1. amorphous B₂₇N₄₆Pb₂₇ (mass density 1.981 g cm⁻³): ML-r2SCAN+rVV10 (remark: a learned potential made the glass) Young's modulus 51.8 GPa